Compound	Space group	System	Functional	Remark	Result
Th3Rh7Be2	Cmmm	-	ML-DFT (r2SCAN)	-	compression modulus 163 GPa
(1 0 0)-oriented cubic V₇Ru₉N₈ surface	F4̄3m	-	ML-DFT (r2SCAN)	-	surface formation energy 2.2 J/m^2
LiLa(CO3)2	C2/c	-	ML-r2SCAN, quasi-harmonic to first order	-	mean linear thermal expansion coefficient at 300 K from r2SCAN 12 ppm/K
Sn(100)/quartz-type GeO₂(0001) interface	-	-	ML-r2SCAN+rVV10	this method failed a lab check	interfacial cleavage energy 0.3 J/m^2
Ag3Ga2InSe6	I-4	neutral In vacancy, In-rich	ML-DFT (r2SCAN)	-	formation energy E_f 3.8 eV
AgI(110) on Ba₃Nb₂O₈(011̄2)	-	-	ML-r2SCAN+rVV10 with HSE06 band edges	-	VBO (film − the substrate) 1.8 eV
bilayer Al2S3	-	-	ML-r2SCAN+rVV10	this method failed a lab check	reversible work of separation per unit interface area 0.32 J/m^2
Ni40Sn7PbS8	P-6m2	-	ML-r2SCAN+rVV10	without LO-TO splitting	ω_max(Γ) 397 cm-1
monoclinic Zr₃NbP₈	Pm	-	ML-DFT (r2SCAN)	-	estimated energy band gap 0.0 eV
amorphous SiO₂/HfO₂ stack with a layer of scandium oxide	-	-	ML-DFT (r2SCAN)	a learned potential made the glass; this method failed a lab check; the HfO2 is largely crystalline	Vth change -0.12 V
cubic Cd₃BeS₄	P4̄3m	-	ML-DFT (r2SCAN)	-	compression modulus 68 GPa
(3 1 0)-oriented cubic LiPd₂H₄ surface	Fd3̄m	-	ML-DFT (r2SCAN)	-	WF 4.4 eV
CoTi2O2(SbO4)2	P21/c	-	ML-r2SCAN+U and HSE06	-	low-frequency dielectric constant 20
monoclinic Sr₅Ge₇C₆N₁₁	Cc	-	ML-DFT (r2SCAN)	-	high-frequency dielectric constant ε_∞ (r2SCAN) 5.4
(0 0 1)-oriented triclinic La₂FePtO₆ surface	P1̄	from the bulk band edges	ML-r2SCAN+U	-	ionization potential 3.9 eV
SnTa2O6	P31m	-	ML-PBE0	-	low-frequency dielectric constant 44